ML-r²SCAN+rVV10 predicts that amorphous Hf₀.₇₂Zr₀.₁₈Al₀.₀₇Si₀.₀₃O₁.₅₀₃N₀.₃₀₈ (remark: a learned potential made the glass) has a formation energy of -3.30 eV/atom.
ML-r²SCAN+rVV10 gives amorphous 55HfO₂–17SiO₂–15TiO₂–13ZrO₂ (mol%) (remark: a learned potential made the glass) a formation energy of -3.52 eV/atom.